# Output of a DFT surrogate for real and hypothetical materials (not first-principles results)

Calculations on the ThAg2In5(103) surface (Immm) with ML-DFT-r2SCAN yield a specific surface energy of 0.6 J m⁻².
With ML-DFT-r2SCAN, we obtain for HfSc2ZnSi7 (Cm) a shear modulus of 75 GPa.
With ML-DFT-r2SCAN, we obtain for Y2Os3NSi4 (P-4m2) an estimated band gap Eg of 0.0 eV.
With ML-RPBE, we obtain for the In2SbS(110) surface (P4/mmm) an OH adsorption energy (RPBE) of 0.5 eV.
With ML-DFT-r2SCAN, we obtain for Ho2ZnS4 (C2/m) a valence-band hole effective mass of 0.9 m0.
With ML-DFT-r2SCAN, we obtain for HfSn on BeTe(110) an interface energy of 0.4 J m⁻².
Calculations on a neutral nitrogen monovacancy (V_N) in CeLu2N3 (Cmc2_1) (μ_N at the N-rich limit) with ML-DFT-r2SCAN yield an E_f of 3.9 eV.
Calculations on monolayer MoSe2 supported on Cd (0001) with ML-r2SCAN+rVV10 yield an unrelaxed W_sep of 0.5 J m⁻².
Calculations on a β-Al0.5Ga1.5O3/β-Al1.25In0.25Ga0.5O3 heterostructure on a (010) β-Al1.25Ga0.75O3 substrate with an ML model of a dielectric-dependent hybrid with spin–orbit coupling (remark: this method failed a lab check) yield a VBM of β-Al0.5Ga1.5O3 relative to β-Al1.25In0.25Ga0.5O3 of 0.2 eV.
Calculations on non-crystalline Al2O3-MgO-P2O5-GeO2 (36.9 mol% MgO, 15.4 mol% P2O5 and 9.2 mol% GeO2, balance Al2O3) with ML-r2SCAN+rVV10 (remark: a learned potential made the glass) yield a Young's modulus of 108 GPa.
With ML-DFT-r2SCAN, we obtain for ZrMn7Co16Ga8 (Fm-3m) a shear modulus of 98 GPa.
Calculations on PbCu2O4 (I4_1/a) with ML-r2SCAN+U yield an estimated band gap Eg of 0.3 eV.
With ML-DFT-r2SCAN, we obtain for V8BAg2 (Pmma) a shear modulus of 67 GPa.
Calculations on one tin and one cadmium atom with their lattice sites swapped in Cd2SnTe3 (R3m) (charge: 0) with ML-DFT-r2SCAN yield a formation energy of a pair of neighbouring anti-site defects of 0.3 eV.
With ML-DFT-r2SCAN, we obtain for the WAu(001) surface (Pmma) a r²SCAN ΔE_ads(O) of 2.1 eV.
With ML-r2SCAN+rVV10, we obtain for Lu2CdSe4 (Pnma) (remark: without LO-TO splitting) a highest Γ-point phonon frequency of 227 cm-1.
Calculations on Yb3Ge5 on a SiGe (001) substrate with ML-DFT-r2SCAN yield an interface energy of 0.8 J m⁻².
Calculations on orthorhombic Ba3P4 (010) on an orthorhombic perovskite BaTiO3 (010) substrate, lattice match 2 with ML-r2SCAN+rVV10 with HSE06 band edges yield a VBM of Ba3P4 relative to BaTiO3 of 3.1 eV.
Calculations on Pb2ZnSi2O7 (P4_2/mnm) with ML-DFT-r2SCAN yield a K0 of 81 GPa.
Calculations on amorphous As54Sb14Te32 with ML-DFT-HSE06 (remark: a learned potential made the glass) yield an estimated band gap excluding tail states of 1.3 eV.
With ML-DFT-HSE06, we obtain for the K5AuAs2(120) surface (Pnma) (from the bulk band edges) an IP of 2.3 eV.
Calculations on non-crystalline Al0.79Si0.21OxNy (N/(N+O) = 0.24) with an ML model of a learned potential yield a density (d) of 2.9 g/cm^3.
With an ML model of a learned potential, we obtain for non-crystalline SiO2-La2O3-Ta2O5 (15.2 mol% La2O3 and 11.4 mol% Ta2O5, balance SiO2) a density (d) of 4.2 g/cm^3.
With ML-r2SCAN+rVV10 with HSE06 band edges, we obtain for antisite arsenic on the sulfur sublattice (As_S) in CdGa4As4S (R3m) (remark: further charges may be stable) a (0/1-) defect level above the top of the valence band of 0.0 eV.
With ML-r2SCAN+rVV10, we obtain for the CoSn15S16(101) surface (P1) a specific surface energy of 0.4 J m⁻².
Calculations on amorphous Sn60Mg25Zn15 oxide with ML-DFT-r2SCAN (remark: a learned potential made the glass) yield a static relative permittivity εr of 14.
With ML-r2SCAN with HSE06 band edges, we obtain for HfSn on a ZnO (0001) substrate (remark: this method failed a lab check) an n-type Schottky barrier of -0.8 eV.
Calculations on non-crystalline Ge7Se85Te8 with ML-r2SCAN+rVV10 (remark: a learned potential made the glass) yield a Young's modulus of 13 GPa.
With ML-DFT-HSE06, we obtain for Zn on S's site in Zn3HgS4 (I-42m) (remark: further charges may be stable) a (0/1-) defect level above the top of the valence band of 2.3 eV.
With ML-r2SCAN with HSE06 band edges, we obtain for a protactinium monovacancy (V_Pa) in MgPa2O6 (C2/c) (remark: further charges may be stable) a (1+/0) defect level above the top of the valence band of 1.2 eV.
With ML-DFT-r2SCAN, we obtain for PrAsO3 (P2_1/c) an electronic dielectric constant of 4.2.
Calculations on amorphous Sr75Fe14Ba11 oxynitride with 31% N with ML-r2SCAN+rVV10 (remark: a learned potential made the glass) yield a Young's modulus of 47 GPa.